Machine-learning estimates, not calculations

Within estimated r2SCAN, the 0 state of Mo interstitial in BAs (zinc-blende) is found to have an activation energy for migration of 2.67 eV.
An extra, interstitial F atom beside substitutional Y on the Ge sublattice in zinc-blende SiGe (an ordered alloy) was studied in surrogate HSE06 (remark: shallow levels aren't counted), where its (0/-2) level measured from the valence band maximum equals 0.77 eV.
A nearest-neighbor pair of a Si atom occupying a Hf site and substitutional Sc on the Hf sublattice in monoclinic HfO2 was studied in ML-HSE06, where its binding energy with pair and constituents neutral equals 0.68 eV.
Within estimated HSE06, Cd replacing a Si atom next to a P atom occupying a Si site in α-quartz SiO2 is found to have an energy lowering upon pairing, Cd_Si(-2) + P_Si(+1) → Cd_Si–P_Si(-1) of 2.48 eV.
Within ML-HSE06, the 1NN complex of the Li_B substitutional defect with C occupying one B site in cubic BN is found to have an energy lowering upon pairing, C_B(+1) + Li_B(0) → C_B–Li_B(+1) of 0.72 eV.
Within ML-predicted HSE06, Hf occupying one Al site paired with a single Ga atom replacing Al at nearest-neighbour distance in rhombohedral LaAlO3 is found to have a complex binding energy with E_F at mid-gap of 0.08 eV.
Interstitial Fe atoms in the +1 charge state in YF3 (space group Pnma) (orthorhombic) was studied in ML-r2SCAN, where its migration barrier equals 1.1 eV.
Within ML-estimated HSE06, the Mn_Ga-Y_Ga complex in wurtzite GaN is found to have a binding energy of the neutral pair of 0.24 eV.
Na on Ga's site next to Si on Ga's site in zinc-blende GaAs (space group F-43m) was studied in ML-estimated HSE06, where its binding energy with pair and constituents neutral equals 1.74 eV.
Migration of interstitial calcium in AlAs (space group F-43m) (zinc-blende, charge +2) was studied in ML-HSE06, where its rate-limiting migration barrier equals 1.55 eV.
Within ML-estimated HSE06, a complex of an Ag_Zn substitution and interstitial Ni in wurtzite ZnO is found to have a charge-neutral pair binding energy of 2.17 eV.
Within ML-predicted r2SCAN, N substituting Si and migrating via a Si vacancy in the -1 charge state in SiC (space group F-43m) (3C) is found to have a long-range migration barrier of 5.36 eV.
Within estimated HSE06, the P_Si substitutional defect and the Y_Si substitutional defect side by side in beta-Si3N4 is found to have a charge-conserving binding energy for P_Si(+1) + Y_Si(-1) → P_Si–Y_Si(0) of 0.97 eV.
The 1NN complex of a single C atom replacing F with one B atom in place of a host Ca atom in fluorite CaF2 was studied in estimated HSE06 (remark: shallow levels aren't counted), where its transition level above valence band (+4/+3) equals 3.9 eV.
Within ML-predicted HSE06, an extra, interstitial carbon atom next to a potassium atom at an interstitial site in zinc-blende InP (remark: shallow levels aren't counted) is found to have a position of the +3/+2 level above the VBM of 0.17 eV.
Fe_i carrying total charge +1 in tetragonal ZrO2 was studied in ML-predicted r2SCAN, where its migration barrier equals 1.94 eV.
Within ML-estimated HSE06, P at a Zn site beside La substituting for In in InGaZnO4 (space group P2/m) (an ordered alloy) is found to have a binding energy (attraction positive) for La_In(0) + P_Zn(+1) → La_In–P_Zn(+1) of 0.25 eV.
Within ML-predicted HSE06, a single Co interstitial immediately neighbouring substitutional C on the O site in bixbyite In2O3 (remark: shallow levels aren't counted) is found to have a transition level above valence band (+8/+7) of 0.86 eV.
Bi at a C site paired with N substituting for C in diamond was studied in estimated HSE06 (remark: shallow levels aren't counted), where its position of the +2/+1 level above the VBM equals 1.7 eV.
A nearest-neighbor pair of Zn replacing a Cu atom and substitutional Al on the Cu sublattice in cuprite (Cu2O) was studied in surrogate HSE06, where its energy lowering upon pairing, Al_Cu(0) + Zn_Cu(0) → Al_Cu–Zn_Cu(0) equals 0.22 eV.
Within ML-predicted r2SCAN, the +1 state of I(i) in Si2N2O (space group Cmc21) (orthorhombic) is found to have a hopping barrier for long-range diffusion of 0.75 eV.
Within ML-estimated HSE06, one Na atom in place of a host Ga atom and Al substituting for Ga on neighbouring sites in beta-Ga2O3 is found to have a binding energy (positive if they attract) (Fermi level at the host's own trapped hole's level) of 0.15 eV.
Within ML-estimated HSE06, Mg replacing a La atom next to interstitial O in hexagonal La2O3 (remark: shallow levels aren't counted) is found to have a E(-1/-3) − E_VBM of 2.32 eV.
Within ML-HSE06, platinum migration by the interstitial mechanism in AlN (space group P63mc) (wurtzite, charge +1) is found to have an energy barrier for diffusion (excluding formation) of 1.17 eV.